Estimates for ideal, clean interfaces

According to ML-estimated r²SCAN+rVV10, P2_1/c Co2Al9(001) on top of Fm-3m GeTe(100) (remark: this method failed a lab check: work of separation) has a work of separation of 1.53 J/m².
According to ML-estimated r²SCAN+rVV10, Pnma PdGe(101) on top of P-3m1 Ge2As2Te5(0001) (remark: this method failed a lab check: work of separation) has a work of separation of 1.03 J/m².
At the ML-estimated r²SCAN+rVV10 level, P213 CoSi(100) on R-3m CuCrO2(1-102) (remark: this method failed a lab check: work of separation) shows a work of separation of 1.91 J/m².
According to ML-estimated r²SCAN+rVV10, R-3m KNdTe2(10-14) on top of Ibam Ba2ZnAs2(010) has a work of separation of 0.64 J/m².
At the ML-estimated r²SCAN+rVV10 level, Im-3m Mo(110) on top of P6_3mc KSnAs(10-10) (remark: this method failed a lab check: work of separation) shows a work of separation of 2.19 J/m².
According to ML-estimated r²SCAN+rVV10, Pm-3m ScAl3(110) on top of I4_1md NbP(101) has a work of separation of 2.63 J/m².
At the ML-estimated r²SCAN+rVV10 level, F-43m NiMnSb(111) on top of R3c BaB2O4(11-20) (remark: this method failed a lab check: work of separation) shows a work of separation of 1.1 J/m².
At the ML-estimated r²SCAN+rVV10 level, I4/mcm Ba3TiS5(001) on Ima2 Sr2In2O5(100) shows a work of separation of 1.96 J/m².
At the ML-estimated r²SCAN+rVV10 level, R-3c MgCO3(10-14) on top of Pnma GeSe(100) shows a work of separation of 0.31 J/m².
At the ML-estimated r²SCAN+rVV10 level, P63/mmc La(0001) on Fm-3m LiBr(100) (remark: this method failed a lab check: work of separation) shows a work of separation of 0.44 J/m².
According to ML-estimated r²SCAN+rVV10, Fm-3m HgF2(111) on top of I-42m Ag2BaGeS4(100) has a work of separation of 1.26 J/m².
At the ML-estimated r²SCAN+rVV10 level, Amm2 BaTiO3(100) on top of R-3m Ba2NF(10-14) shows a work of separation of 3.09 J/m².